# Output of a DFT surrogate for materials that may not exist (not first-principles results)

Calculations on a cubic Bi7SbPt6(110) slab (space group Im-3m, #229) with ML-r2SCAN+rVV10 yield a work function of 4.27 eV.

Calculations on a tetragonal Ag5ZnIn(212) slab (space group P4/mmm, #123) with ML-r²SCAN yield a work function of 4.26 eV.

With ML-r²SCAN, we obtain for a rhombohedral Na5Ce2(10-14) slab (space group R-3m, #166) a work function of 2.73 eV.

Calculations on a tetragonal Ca2BiO2(001) slab (space group I4/mmm, #139) with ML-r2SCAN+rVV10 yield a work function of 5.08 eV.

With ML-r²SCAN, we obtain for a rhombohedral Nb6Ir7Al(21-30) slab (space group R-3, #148) a work function of 4.39 eV.

With ML-r²SCAN, we obtain for a rhombohedral La2IrCo3(12-32) slab (space group R-3m, #166) a work function of 2.83 eV.

With ML-PBEsol, we obtain for the (010) surface of HfTa3Al4Cr2Se (space group P1) a work function of 4.22 eV.

With ML-r²SCAN, we obtain for a tetragonal PtO2(101) slab (space group P42/mnm, #136) a work function of 6.35 eV.